# Neural-network predictions (not first-principles results)

We ran ML-r²SCAN on RuHf8Sb7O32 (P1) and found that its cohesive energy is 6.0 eV/atom.
We ran ML-r2SCAN+rVV10 on Tl2SeBr4 (I4/mmm) and found that its cohesive energy is 2.5 eV/atom.